# Surrogate-model predictions for materials that may not exist (not calculations)

[ML-r2SCAN+rVV10] Ca2TeO (Fd-3m), (100) surface: ionization potential = 4.18 eV
[ML-DFT (r2SCAN)] glassy Si₀.₇₅Ta₀.₁₈La₀.₀₇O₂.₀₆ (remark: a learned potential made the glass): predicted bandgap energy with band tails included = 4.14 eV
[ML-r2SCAN+rVV10 with HSE06 band edges] cubic SiC₂N₄(110)/cubic Sr₃BiN(110) heterostructure: VBM of the film relative to the substrate = -3.11 eV
[ML-DFT (r2SCAN)] ErSb on O-terminated diamond(001): specific interface energy γ_i = -4.07 J m-2
[ML-r2SCAN+rVV10] InSnAsO₆ (#163): K_0 = 193 GPa
[ML-DFT (r2SCAN)] Ca₂MgGa₆ (#164), (101̄1) surface plane: adsorption energy of COOH calculated with the r²SCAN functional = -1.48 eV
[ML-r2SCAN+rVV10] cubic LuS(100) deposited on monoclinic Y₂Si₂O₇(010) (remark: this method failed a lab check): work of separation = 1.24 J m-2
[ML-hybrid DFT (HSE06)] KLaSn3Se5 (R3m), Sr on K's site (remark: further charges may be stable): (+/0) defect level above the top of the valence band = 1.23 eV
[ML-DFT (r2SCAN)] Sc4In3MoPN2O2 (I4mm): modulus of rigidity (G) = 54 GPa
[ML-DFT (r2SCAN)] Ge₄W₃N₉ (#187): electrical resistivity at 300 K = 28.4 μΩ cm
[ML-r2SCAN on a learned potential's paths] La₂MgO₄ (#12), oxygen vacancy (Vac(O)) diffusion, ion charge: -2, path: the easiest: activation barrier for hopping = 0.47 eV
[ML-DFT (r2SCAN)] V₁₂ReOs₃ (#10): predicted E_gap = 0.00 eV
[ML-DFT (r2SCAN)] Ti2CoC (R-3m): modulus of rigidity (G) = 85 GPa
[ML-r2SCAN+rVV10] CaAg₂Sb₂ (#139), (1 1 6) surface plane: workfunction = 4.20 eV
[ML-RPBE] Pd₇Au₄Hg (#2), (1 2 0) surface plane: workfunction = 4.99 eV
[ML-hybrid DFT (HSE06)] TlHF₂ (#140): predicted E_gap = 4.29 eV
[ML-DFT (r2SCAN)] a-SiO₂/a-HfO₂ heterostructure with a ternary oxide interlayer of 75 cation% Ca and 25 cation% Po (remark: a learned potential made the glass; this method failed a lab check; the HfO2 is largely crystalline): V_t shift = -0.982 V
[an ML model of the study of adsorption in HSE06+D4 (starting from r2SCAN's structures)] PuPd₃S₄ (#223), (2 1 1) surface plane: ΔE_ads(CO) at the HSE06-D4 level = -1.30 eV
[ML-r2SCAN+rVV10 with HSE06 band edges] P63/mmc AuSn(0001) on Fm-3m BeO(100) (remark: this method failed a lab check): n-SBH = 5.08 eV
[ML-r2SCAN with HSE06 band edges] Dy2O3 (Ia-3), Tm on Dy's site (remark: further charges may be stable; 4f levels left out): (+/0) defect level above the top of the valence band = 0.53 eV
[ML-DFT (r2SCAN)] In₂AlAs₃ (#119): modulus of rigidity (G) = 33.4 GPa
[ML-r2SCAN+rVV10 with HSE06 band edges] P63/mmc Ta4AlC3(0001) on C2/c MgGeO3(110) (remark: this method failed a lab check): n-SBH = 0.44 eV
[ML-DFT (r2SCAN)] Pd5Ag2 (C2/m), Ag and Pd on each other's sites, charge: 0: antisite pair formation energy (nearby sites) = -0.07 eV
[ML-r2SCAN, quasi-harmonic to first order] ZrFeSi₂ (#63): r²SCAN orientation-averaged coefficient of linear thermal expansion at 300 K = 8.2 10⁻⁶/K
[ML-DFT (r2SCAN)] HfCo₂ in contact with β-Ga₂O₃(001): specific interface energy γ_i = -1.07 J m-2
[ML-r2SCAN with HSE06 band edges] Nb₃In in contact with 6H-SiC(0001̄) (remark: this method failed a lab check): n-SBH = 1.55 eV
[ML-DFT (r2SCAN)] Na3Cr2H9 (P-3m1), (10-10) surface: ionization potential = 4.23 eV
[ML-DFT (r2SCAN)] glassy Ti₀.₅₇Zr₀.₂₆Ba₀.₁₇O₁.₈₃ (remark: a learned potential made the glass): static dielectric constant ε_0 = 22.9
[ML-r2SCAN+rVV10] bilayer LiTi2O4(OH) (remark: this method failed a lab check): work of separation = 0.483 J m-2
[ML-DD-RSH-CAM with spin-orbit coupling] CdBeSe2 (Pmn21): predicted E_gap = 2.82 eV
[ML-r2SCAN+rVV10] Ba2PdCuBi2 (P-6m2), (10-11) surface: workfunction = 3.34 eV
[ML-DFT (PBEsol)] Y₄C₃ (#12): modulus of rigidity (G) = 39.2 GPa